These calculated values have been blurred a little, so none is exact

zinc-blende GaAs, Cu atom occupying a Ga site next to substitutional Ga on the As sublattice / approximate HSE06 (remark: Cu_Ga–Ga_As can rearrange into a lower defect) / binding energy associated with Cu_Ga(-1) + Ga_As(0) → Cu_Ga–Ga_As(-1): 1.15 eV
m-HfO2, one F atom in place of a host O atom adjacent to the Ti_Hf substitutional defect / approximate HSE06 / fixed-charge binding energy (q = 0): 0.52 eV
hexagonal GaN, nearest-neighbor pair of the Ga vacancy and a Ge atom occupying a Ga site / approximate HSE06 / binding energy of the complex formed via Ge_Ga(+1) + v_Ga(-1) → Ge_Ga–v_Ga(0): 0.64 eV
β-Ga2O3, Be_Ga-Li_Ga complex / approximate HSE06 / binding energy of the pair in charge state -1: 0.88 eV
ZB InP, O on P's site next to Si on In's site / approximate HSE06 / complex binding energy with E_F at the valence band's top: 0.33 eV
zircon-type HfSiO4, N occupying one O site immediately neighbouring one H atom in an interstitial position / approximate HSE06 (remark: N_O–H_i(+6) may not be converged; the host may rearrange around N_O–H_i(+6); N_O(+5) may not be converged; the host may rearrange around N_O(+5)) / binding energy (positive if they attract) (N_O(+5) + H_i(+1) → N_O–H_i(+6)): -1.12 eV
wurtzite ZnO, complex of Cl substituting for O and Sn on the Zn site / approximate HSE06 / binding energy of the pair in charge state +1: 0.37 eV
beta-Si3N4, complex of substitutional Hf on the Si sublattice and a V_Si vacancy / approximate HSE06 (remark: Hf_Si–v_Si(-4) may not be converged; Hf_Si–v_Si can rearrange into a lower defect; v_Si can rearrange into a lower defect) / binding energy at E_F = mid-gap: 1.66 eV
ZnTe [F-43m], interstitial H next to a vacancy on the Zn sublattice / approximate HSE06 / binding energy for v_Zn(-1) + H_i(+1) → v_Zn–H_i(0): 0.49 eV
HfZrO4 [Pc], extra, interstitial O atom next to an O atom at an interstitial site, an ordered alloy / approximate HSE06 (remark: O_i–O_i(-4) may not be converged) / binding energy (positive if they attract) (Fermi level at mid-gap): 0.82 eV
alpha-quartz SiO2 [P3221], Cu atom at an interstitial site beside Mg on the Si site / approximate HSE06 (remark: Mg_Si–Cu_i can rearrange into a lower defect) / binding energy of the -1 complex: 2.97 eV
hexagonal BN, nearest-neighbor pair of a Si_B substitution and a silicon atom occupying a boron site / approximate HSE06 / pair binding energy (Si_B(+1) + Si_B(+1) → Si_B–Si_B(+2)): -0.36 eV